Surrogate-model predictions

When a R-3m PtCoO2 (11-20)/Pm-3m TiRe (100) junction is calculated with estimated r2SCAN+rVV10, the work of separation is 4.23 J/m².
We ran estimated r2SCAN+rVV10 on a Pm-3m ZrRh3 (100)/Pm-3m PrMg (111) junction and found that its work of separation is 3.84 J/m².
When a Fdd2 Y3Ge5 (011)/Fm-3m CeO2 (110) junction is calculated with estimated r2SCAN+rVV10 (remark: this method failed a lab check: work of separation), the work of separation is 1.9 J/m².
When P63mc MoN(10-10) on Pnma FeB(210) is calculated with estimated r2SCAN+rVV10, the work of separation is 3.26 J/m².